- tetragonal MgGeP2(110) on a GaSe(0001) [P-6m2] substrate, lattice match 2: ML-r2SCAN+rVV10 with HSE06 band edges valence band lineup (film measured from the substrate) -0.16 eV
- tetragonal LaOBr(001) on an orthorhombic BaCu2Se2(101) substrate: ML-r2SCAN+rVV10 with HSE06 band edges valence band lineup (film measured from the substrate) -3.26 eV